Estimates, from a fitted model

For each compound: ML-estimated fundamental gap [eV]; ML-estimated formation enthalpy [eV/at.]
EuHg₀.₂₄Zn₀.₇₆SnS₄: 2.18 -1.18
Rb₂SnBr₄.₈I₁.₂: 2.20 -1.34
Eu₂Mn₂O₇: 1.84 -2.69
SmBaPO [P4/nmm]: 1.58 -2.43
Al₀.₇₁Cd₀.₂₉Sb₀.₄₅Te₀.₅₅: 1.75 -0.41
CsGdCdSe₀.₀₃Te₂.₉₇: 2.10 -1.23
Al₄Y₂O₉: 6.46 -3.65
KTaSe₂O₇: 4.52 -1.83
Ba0.22Sr0.78F2 [Fm-3m]: 10.48 -4.21
MoNCl2.7F0.3: 2.11 -0.82
Sr₂LaAlS₅: 3.51 -2.17
Ge₀.₀₄Pb₀.₉₆Se₀.₉S₀.₁: 0.26 -0.48
Li₇Ga₃O₈ [P-1]: 5.43 -2.25
In₂FeO₄: 1.98 -1.79
AgCs0.2K2.8Se8Sn3: 1.79 -0.75
Ba2DyTaO6 [Fm-3m]: 4.42 -3.49